These calculated values have been blurred a little, so none is exact

When Pt migration by the interstitial mechanism in InP (F-43m) (zinc-blende, charge +1, unpaired electrons: 1) is calculated with approximate r2SCAN, the migration barrier (in all three dimensions) is 0.97 eV.